Machine-learning estimates, not calculations

Formula  Functional  Remark  Work of separation [J m-2]
hexagonal Zr₂InN(10-10)/cubic Th(111) stack  ML-predicted r2SCAN+rVV10  -  1.71
cubic GaSb(110)/monoclinic PbTi₃O₇(100) stack  ML-predicted r2SCAN+rVV10  -  0.4
P6/mmm HfB2(0001) on P21/c As2S3(010)  ML-predicted r2SCAN+rVV10  this method failed a lab check: work of separation  3.69
cubic PaIr₃(100)/cubic PrH₂(111) stack  ML-predicted r2SCAN+rVV10  -  3.46
hexagonal SrAs(10-10)/tetragonal PbClF(001) stack  ML-predicted r2SCAN+rVV10  -  0.84
I4/mmm NbPd3(101) on I4/m Nb5Te4(110)  ML-predicted r2SCAN+rVV10  -  2.41
cubic NiAl(111)/hexagonal ScTe(10-13) stack  ML-predicted r2SCAN+rVV10  -  2.69
trigonal SiO₂(10-10)/cubic AgBr(100) stack  ML-predicted r2SCAN+rVV10  -  1.14
C2/m TaAs2(20-1) on I-42m Ag2BaGeS4(001)  ML-predicted r2SCAN+rVV10  this method failed a lab check: work of separation  0.64
hexagonal Sc₂O₂S(0001)/cubic PbS(110) stack  ML-predicted r2SCAN+rVV10  -  0.46
orthorhombic LaInO₃(100)/cubic GeTe(110) stack  ML-predicted r2SCAN+rVV10  -  1.05
hexagonal HfB₂(11-20)/cubic Nb₃Au(100) stack  ML-predicted r2SCAN+rVV10  -  4.95
P63/mmc Nb2GaC(0001) on Pm-3m ScPt3(111)  ML-predicted r2SCAN+rVV10  -  4.75
R-3m AgScO2(01-12) on F-43m ThNiSn(110)  ML-predicted r2SCAN+rVV10  -  2.16
hexagonal WC(10-10)/orthorhombic V₃B₄(001) stack  ML-predicted r2SCAN+rVV10  -  6.67
Nb(110)/ZnTiO₃(10−14) stack  ML-predicted r2SCAN+rVV10  this method failed a lab check: a work of adhesion's change between two substrates  2.7
cubic LiTl(100)/rhombohedral Ni₃Se₂(10-11) stack  ML-predicted r2SCAN+rVV10  -  1.44
cubic YZn(110)/cubic KI(100) stack  ML-predicted r2SCAN+rVV10  this method failed a lab check: work of separation  0.38
hexagonal Pt₂Ge(10-11)/cubic SrTl(110) stack  ML-predicted r2SCAN+rVV10  -  2.58
cubic VN(100)/cubic CuAu₃(111) stack  ML-predicted r2SCAN+rVV10  -  1.48
cubic NbO(100)/cubic LiF(100) stack  ML-predicted r2SCAN+rVV10  this method failed a lab check: work of separation  0.62
cubic NbN(100)/cubic MgCu₂(100) stack  ML-predicted r2SCAN+rVV10  -  1.81
Pm-3n Mo3Si(100) on Fm-3m CsF(100)  ML-predicted r2SCAN+rVV10  this method failed a lab check: work of separation  0.74
P-4m2 Si3Ge(112) [diamond structure (110)] on P2/c GdTaO4(001)  ML-predicted r2SCAN+rVV10  -  1.24
I4/mmm SrGa4(101) on Fm-3m GdSb(100)  ML-predicted r2SCAN+rVV10  -  1.31
cubic GaAs(110)/tetragonal CaCrO₄(101) stack  ML-predicted r2SCAN+rVV10  -  0.61
tetragonal KGa₃(112)/tetragonal K₂UO₄(001) stack  ML-predicted r2SCAN+rVV10  -  0.51
R-3m Pt2Te3(0001) on P63/mmc LaSeF(0001)  ML-predicted r2SCAN+rVV10  this method failed a lab check: work of separation  0.5
tetragonal Ba₂Nb₅O₉(001)/tetragonal Fe₂B(101) stack  ML-predicted r2SCAN+rVV10  -  2.26
orthorhombic NiSb₂(101)/monoclinic TaON(11-1) stack  ML-predicted r2SCAN+rVV10  this method failed a lab check: work of separation  0.7
orthorhombic Rb₂Se₃(110)/triclinic Mg₂V₂O₇(001) stack  ML-predicted r2SCAN+rVV10  -  0.58
hexagonal ScB₂(11-20)/cubic Ca(111) stack  ML-predicted r2SCAN+rVV10  -  2.15